A fitted model's guesses for materials that may not exist (not first-principles results):

At the ML-r2SCAN+rVV10 with HSE06 band edges level, 1L ZrS2 contacted by Ti3C2Cl2 (remark: this method failed a lab check) shows a Schottky barrier height for electrons of 0.25 eV.
At the ML-r2SCAN+rVV10 with HSE06 band edges level, 1L MoSe2 contacted by Nb(110) (remark: this method failed a lab check) shows a Schottky barrier height for electrons of 0.76 eV.
At the ML-r2SCAN+rVV10 with HSE06 band edges level, monolayer MoTe2 on Mo(110) (remark: this method failed a lab check) shows a Schottky barrier height for electrons of 0.65 eV.
According to ML-r2SCAN+rVV10 with HSE06 band edges, monolayer ZrS2 on Cd(0001) (remark: this method failed a lab check) has a Schottky barrier height for electrons of 0.27 eV.
According to ML-r2SCAN+rVV10 with HSE06 band edges, 1L WSi2N4 contacted by W(110) (remark: this method failed a lab check) has a Schottky barrier height for electrons of 1.09 eV.
According to ML-r2SCAN+rVV10 with HSE06 band edges, 1L Bi2Se3 contacted by Td-MoTe2 (remark: this method failed a lab check) has a Schottky barrier height for electrons of -0.47 eV.
At the ML-r2SCAN+rVV10 with HSE06 band edges level, 1L GaS contacted by AuIn2(111) (remark: this method failed a lab check) shows a Schottky barrier height for electrons of 0.60 eV.
According to ML-r2SCAN+rVV10 with HSE06 band edges, monolayer PtSe2 on Cd(10-10) (remark: this method failed a lab check) has a Schottky barrier height for electrons of 0.68 eV.
According to ML-r2SCAN+rVV10 with HSE06 band edges, 1L MoTe2 contacted by NiSi2(111) (remark: this method failed a lab check) has a Schottky barrier height for electrons of 0.61 eV.
At the ML-r2SCAN+rVV10 with HSE06 band edges level, 1L Bi2Te3 contacted by Pt(110) (remark: this method failed a lab check) shows a Schottky barrier height for electrons of -0.45 eV.
According to ML-r2SCAN+rVV10 with HSE06 band edges, monolayer SnO on Sc(10-10) (remark: this method failed a lab check) has a Schottky barrier height for electrons of 1.85 eV.
At the ML-r2SCAN+rVV10 with HSE06 band edges level, 1L MoSSe (Se side down) contacted by NbS2 (remark: this method failed a lab check) shows a Schottky barrier height for electrons of 1.84 eV.
According to ML-r2SCAN+rVV10 with HSE06 band edges, 1L PdSe2 contacted by Ir(110) (remark: this method failed a lab check) has a Schottky barrier height for electrons of 1.04 eV.
At the ML-r2SCAN+rVV10 with HSE06 band edges level, monolayer α-In2Se3 (tetrahedral In down) on Au(111) (remark: this method failed a lab check) shows a Schottky barrier height for electrons of 0.56 eV.
At the ML-r2SCAN+rVV10 with HSE06 band edges level, 1L ZrS3 contacted by Tl(0001) (remark: this method failed a lab check) shows a Schottky barrier height for electrons of 0.04 eV.
At the ML-r2SCAN+rVV10 with HSE06 band edges level, 1L MoSe2 contacted by NiAl(110) (remark: this method failed a lab check) shows a Schottky barrier height for electrons of 0.68 eV.
According to ML-r2SCAN+rVV10 with HSE06 band edges, 1L BiOI contacted by NiSi2(110) (remark: this method failed a lab check) has a Schottky barrier height for electrons of -0.22 eV.
According to ML-r2SCAN+rVV10 with HSE06 band edges, monolayer GaS on NiTe2 (remark: this method failed a lab check) has a Schottky barrier height for electrons of 0.98 eV.
According to ML-r2SCAN+rVV10 with HSE06 band edges, 1L ZrS3 contacted by PtTe (remark: this method failed a lab check) has a Schottky barrier height for electrons of 0.26 eV.
According to ML-r2SCAN+rVV10 with HSE06 band edges, 1L HfSe2 contacted by HfSiS (remark: this method failed a lab check) has a Schottky barrier height for electrons of 0.25 eV.
At the ML-r2SCAN+rVV10 with HSE06 band edges level, 1L α-In2Se3 (octahedral In down) contacted by Ag(111) (remark: this method failed a lab check) shows a Schottky barrier height for electrons of -0.55 eV.
At the ML-r2SCAN+rVV10 with HSE06 band edges level, 1L ZrS2 contacted by Bi(0001) (remark: this method failed a lab check) shows a Schottky barrier height for electrons of 0.25 eV.
According to ML-r2SCAN+rVV10 with HSE06 band edges, 1L α-In2Se3 (tetrahedral In down) contacted by Nb(100) (remark: this method failed a lab check) has a Schottky barrier height for electrons of 0.38 eV.
According to ML-r2SCAN+rVV10 with HSE06 band edges, monolayer GaS on NbN(100) (remark: this method failed a lab check) has a Schottky barrier height for electrons of 0.33 eV.
According to ML-r2SCAN+rVV10 with HSE06 band edges, 1L GaS contacted by Tl(10-10) (remark: this method failed a lab check) has a Schottky barrier height for electrons of 0.36 eV.
According to ML-r2SCAN+rVV10 with HSE06 band edges, 1L h-BN contacted by Ta(110) (remark: this method failed a lab check) has a Schottky barrier height for electrons of 3.16 eV.
According to ML-r2SCAN+rVV10 with HSE06 band edges, monolayer ZrSe3 on Hf(0001) (remark: this method failed a lab check) has a Schottky barrier height for electrons of 0.10 eV.
At the ML-r2SCAN+rVV10 with HSE06 band edges level, 1L SnSe contacted by Hf(0001) (remark: this method failed a lab check) shows a Schottky barrier height for electrons of 0.86 eV.
At the ML-r2SCAN+rVV10 with HSE06 band edges level, 1L MoSi2N4 contacted by Os(10-10) (remark: this method failed a lab check) shows a Schottky barrier height for electrons of 0.49 eV.
According to ML-r2SCAN+rVV10 with HSE06 band edges, 1L GaTe contacted by MoSi2(110) (remark: this method failed a lab check) has a Schottky barrier height for electrons of 0.49 eV.
At the ML-r2SCAN+rVV10 with HSE06 band edges level, 1L arsenene contacted by Ag(110) (remark: this method failed a lab check) shows a Schottky barrier height for electrons of 0.50 eV.
According to ML-r2SCAN+rVV10 with HSE06 band edges, 1L MoTe2 contacted by Nb2CS2 (remark: this method failed a lab check) has a Schottky barrier height for electrons of 1.39 eV.